Neural-network predictions (not first-principles results).

ML-r2SCAN+rVV10 run on Pd₂B(010)/thorium(IV) phosphide (100) stack finished: shortest distance across = 2.36 Å